Estimates, from a fitted model

# ML-estimated band gap [eV]; ML-estimated bulk modulus K [GPa]
Sn0.5In0.5Te: 0.41, 33.4
Li$_{1.9}$Na$_{0.1}$SiO$_{3}$: 7.8, 74
CsTb$_{0.15}$Nd$_{0.85}$Nb$_{2}$O$_{7}$: 3.6, 88
Ba$_{0.23}$Mg$_{0.77}$B$_{6}$ (barium magnesium boride) (Pm$\bar{3}$m, cubic): 1.8, 161
Mg$_{0.98}$Ca$_{0.02}$O (magnesium calcium oxide): 7.7, 160
CdCu$_{1.4}$Ag$_{0.6}$SnS$_{4}$: 1.4, 61
HoAgSe2: 1.8, 56
KYSnSe4 (P21, monoclinic): 1.9, 21.9
NaAgSnS3: 2.2, 30.6
Ag0.65Bi0.45I0.5Cl1.5: 2.2, 21.8
Si$_{0.9}$Bi$_{0.1}$O$_{2}$: 5.6, 61
AgHgOCl$_{0.8}$Br$_{0.2}$: 2.2, 46.7
Na$_{2.85}$Ag$_{0.15}$ScBr$_{6}$ (sodium silver scandium bromide): 3.5, 17.2
RbTaP$_{2}$O$_{8}$: 4.6, 29.7
TiTe$_{2}$S$_{6}$ (Fdd2, orthorhombic): 1.2, 22.3
Na$_{0.01}$Cu$_{0.99}$O (sodium copper oxide) (R$\bar{3}$m, rhombohedral): 1.4, 120
Co$_{1.8}$Ni$_{0.2}$PHO$_{5}$: 3.9, 91
BaK$_{2}$Nb$_{2}$Se$_{11}$ (barium potassium niobium selenide): 1.5, 19.5
Na$_{2}$NiSi$_{3}$S$_{8}$: 2.3, 28.6
rubidium calcium trichloride (RbCaCl$_{3}$): 7.9, 23.7
Sn$_{2.95}$As$_{0.05}$P$_{2}$S$_{8}$: 2.3, 20.5
Mg$_{0.9}$Zn$_{0.1}$Cd$_{4}$S$_{5}$ (magnesium zinc cadmium sulfide) (I$\bar{4}$, tetragonal): 2.8, 61
K$_{0.03}$Ag$_{0.97}$TaO$_{3}$ (potassium silver tantalum oxide): 3.1, 183
BaLi$_{4}$(LaO$_{3}$)$_{2}$: 5.1, 84
Cd2B2O4.5S0.5: 3.7, 100
Ba$_{0.02}$Pb$_{0.98}$Se (barium lead selenide): 0.25, 51
RbInO2: 3.6, 97
Na2Ag2Sn0.8Ge0.2S4: 2.4, 30.9
CsLi$_{0.59}$W$_{1.41}$O$_{6}$ (cesium lithium tungsten oxide): 3.9, 35.9
CeO$_{1.7}$S$_{0.3}$: 2.8, 127
Y9C2.8Si1.2I8O: 0.71, 34.6
mercury(II) hydride (HgH$_{2}$): 3.7, 14.6